* C17H20Br2O in P2_1: ML-r2SCAN+rVV10 shear modulus 4.73 GPa
* InAlAs (In fraction 0.625)/GaAsSb (Sb fraction 0.5625) interface, coherently strained to (110)-oriented GaAs: ML-HSE06 + SOC (remark: this method failed a lab check) electron barrier from the first layer into the second 0.20 eV
* Cd3O(TeO4)2 in P2_1/m: ML-GW (G0W0 from r2SCAN) predicted band gap 3.26 eV
* Ca2Pt4GeSi3 in Pmm2: ML-r2SCAN bulk modulus 132 GPa
* Ca2Y5Zn4IrPd in P4/mmm, single Zn ↔ Pd site swap, charge: 0: ML-r2SCAN energy to exchange two nearby atoms 0.01 eV
* β-Pm0.25In0.5Ga1.25O3/β-AlIn0.5Ga0.5O3 on β-Al0.75Ga1.25O3(010): an ML model of a dielectric-dependent hybrid + SOC (remark: this method failed a lab check) electron barrier from the first layer into the second 0.33 eV
* Ag(111) on Sn-terminated CaSnO3(010) (orthorhombic perovskite type): ML-r2SCAN+rVV10 with HSE06 band edges electron barrier 1.46 eV
* FeAl(PO4)2 in C2: ML-r2SCAN+rVV10 bulk modulus 22.2 GPa
* CrB(010) [Cmcm] contact to HgCdTe2(112) [P-4m2] [zincblende (110)]: ML-r2SCAN+rVV10 with HSE06 band edges (remark: this method failed a lab check) electron barrier -0.41 eV
* amorphous SiO2/HfO2 with an oxide layer of 75% Na and 25% Sr: ML-r2SCAN (remark: a learned potential made the glass; this method failed a lab check; the HfO2 is largely crystalline) threshold shift -1.528 V
* amorphous Ti63Ca24Sc9P4 oxide: ML-r2SCAN+rVV10 (remark: a learned potential made the glass) Young's modulus 103 GPa
* fcc Zn, dilute Sb impurity: ML-r2SCAN heat of solution from its element 1.02 eV
* AgFeInNbO6 in P1: ML-r2SCAN+U predicted band gap 1.85 eV
* BiVO4 in Pnna, (010) surface, from the bulk band edges: ML-HSE06 ionization energy 6.21 eV
* Mg5VO6 in C2/m, at 300 K: ML-r2SCAN isotopically pure lattice thermal conductivity 32.1 W/(m K)
* InN(10-10) [P6_3mc]/NdOCl(001) [P4/nmm] interface: ML-r2SCAN+rVV10 with HSE06 band edges (remark: 4f levels left out) valence offset (film less substrate) 2.02 eV
* Sr4Zr3TiO12 in P-1, vanadium dopant on a Zr site: ML-r2SCAN with HSE06 band edges (remark: further charges may be stable) transition level above valence band (0/-1) 3.11 eV
* a-Ga27.3Sn10.6O62.1: ML-r2SCAN (remark: a learned potential made the glass) static dielectric constant 12.5
* LaYO3(001) [Pnma] with a HgI2(001) [P4_2/nmc] overlayer: ML-r2SCAN+rVV10 (remark: this method failed a lab check) work of separation 0.41 J/m²
* Al3VS7 in Pnna: ML-r2SCAN electronic permittivity by r2SCAN 7.35
* Au6SbAs2Se3 in C2/m: ML-r2SCAN formation energy -0.02 eV/atom
* amorphous La49Si46Ti5 oxide: ML-r2SCAN (remark: a learned potential made the glass) formation energy -3.39 eV/atom
* a-W–Ge–O–N (21.4 at.% W, 6.4 at.% Ge, 62.8 at.% O and 9.4 at.% N): ML-r2SCAN+rVV10 (remark: a learned potential made the glass) density 5.65 g/cm³
* a-FeGeTeS (atomic ratio Fe:Ge:Te:S = 12:3:43:42): ML-r2SCAN+rVV10 (remark: a learned potential made the glass) density 4.41 g/cm³